These calculated values have been blurred a little, so none is exact

| Crystal | Symmetry | System | Functional | Remark | Result |
|---|---|---|---|---|---|
| wurtzite AlN | - | nearest-neighbor pair of Zn on the Al site and Y substituting for Al | approximate HSE06 | - | binding energy evaluated at the conduction band's bottom -0.02 eV |
| monoclinic ZrO2 | - | La on Zr's site next to La on Zr's site | approximate HSE06 | the host may rearrange around La_Zr–La_Zr(0) | binding energy of the neutral pair 0.71 eV |
| zinc-blende GaAs | - | nearest-neighbor pair of a V_Ga vacancy and a C atom occupying an As site | approximate HSE06 | C_As–v_Ga can rearrange into a lower defect; v_Ga can rearrange into a lower defect | pair binding energy at total charge -1 0.04 eV |
| monoclinic HfO2 | P21/c | nearest-neighbour configuration of an interstitial N atom and an extra N atom between lattice sites | approximate HSE06 | N_i can rearrange into a lower defect | association energy for N_i(+1) + N_i(+1) → N_i–N_i(+2) 1.95 eV |
| hexagonal La2O3 | - | Al replacing a La atom paired with a Zr_La substitution | approximate HSE06 | - | binding energy (positive if they attract) (Fermi level at the conduction band's bottom) 0.04 eV |
| 4H-silicon carbide | - | Si vacancy adjacent to Si-site vanadium | approximate HSE06 | vanadium_Si–v_Si can rearrange into a lower defect; v_Si can rearrange into a lower defect | E_bind (energy cost of separating the pair) for vanadium_Si^× + V_Si′ -> (vanadium_Si–V_Si)′ 0.92 eV |
| Si-I | - | Bi on Si's site next to Ge on Si's site | approximate HSE06 | - | defect-pair binding energy for Bi_Si(+1) + Ge_Si(0) → Bi_Si–Ge_Si(+1) 0.4 eV |
| wurtzite GaN | P63mc | one Mg atom in place of a host Ga atom as a nearest neighbour of substitutional Mg on the Ga site | approximate HSE06 | - | complex binding energy with E_F at the conduction band's bottom -0.48 eV |
| Hf0.5Zr0.5O2 in hafnia's polar orthorhombic form, with Hf and Zr in alternate (001) planes | - | vacancy on the O sublattice immediately neighbouring Mg occupying one Hf site | approximate HSE06 | the host may rearrange around Mg_Hf(0) | neutral complex dissociation energy 6.76 eV |
| InGaZnO4 | P2/m | Sn at an In site paired with an extra, interstitial F atom, an ordered alloy | approximate HSE06 | Sn_In–F_i(+2) can rearrange into a lower defect; Sn_In–F_i can rearrange into a lower defect; F_i(+1) can rearrange into a lower defect; F_i can rearrange into a lower defect | binding energy of the pair in charge state +2 0.06 eV |
| anatase TiO2 | - | first-neighbour pair formed by the Nb-on-Ti substitution and Al occupying one Ti site | approximate HSE06 | - | binding energy of the complex formed via Al_Ti(-1) + Nb_Ti(+1) → Al_Ti–Nb_Ti(0) 0 eV |
| bulk hexagonal BN | - | vacant N site and a single B atom replacing N on neighbouring sites | approximate HSE06 | B_N–v_N(-2) has rearranged away from the named sites | binding energy (positive if they attract) (B_N(-1) + v_N(-1) → B_N–v_N(-2)) 0.68 eV |
| germanium | - | B atom occupying a Ge site paired with In at a Ge site | approximate HSE06 | - | binding energy at E_F = the valence band's top -0.15 eV |
| diamond | - | Ge_C-Ge_C complex | approximate HSE06 | - | binding energy, neutral complex from neutral partners -3.01 eV |
| zinc-blende CdTe | F-43m | Br on Te's site next to a vacancy of Cd | approximate HSE06 | - | binding energy for E_F pinned at mid-gap 0.89 eV |
| alpha-Al2O3 | R-3c | substitutional Hf on the Al sublattice beside Ga in place of one Al atom | approximate HSE06 | - | binding energy (positive if they attract) (Fermi level at the valence band's top) 0.22 eV |